Crystal, Symmetry, Functional, Long-wavelength refractive index
BaZn2MoN4, Cmmm, ML-r²SCAN shifted to the HSE06 gap, 2.58
Rb3KTe2O8, P-3m1, ML-r²SCAN shifted to the HSE06 gap, 1.65
C15H18N4O3, P2_1, ML-r²SCAN+rVV10 shifted to the HSE06 gap, 1.77
AgInZrS4, Imma, ML-r²SCAN shifted to the HSE06 gap, 2.80
RuS2, Pa-3, ML-r²SCAN shifted to the HSE06 gap+SOC, 3.57
Mn4SnF2P4B2O18, P-1, ML-r²SCAN+U shifted to the HSE06 gap, 1.65
Rb7MgPoTe9Pb6, P-1, ML-r²SCAN+rVV10 shifted to the HSE06 gap, 2.82
CaYInCl6, P-31c, ML-r²SCAN+rVV10 shifted to the HSE06 gap, 1.77
Mg3(AsO4)2, R-3m, ML-r²SCAN+rVV10 shifted to the HSE06 gap, 1.71
Ba5Nd3F19, R3m, ML-r²SCAN shifted to the HSE06 gap, 1.555
Rb3MgGe2S4O6F7, R-3, ML-r²SCAN+rVV10 shifted to the HSE06 gap, 1.64
Be3Mo2O7, Cc, ML-r²SCAN+U shifted to the HSE06 gap, 2.27
Rb2Ca2NpS6, C2/m, ML-r²SCAN+rVV10 shifted to the HSE06 gap, 2.15
RaPbBr4, C2/c, ML-r²SCAN+rVV10 shifted to the HSE06 gap, 1.99
Zn2SeS, P3m1, ML-r²SCAN shifted to the HSE06 gap, 2.36
Li7Co2O6, P1, ML-r²SCAN+U shifted to the HSE06 gap, 1.88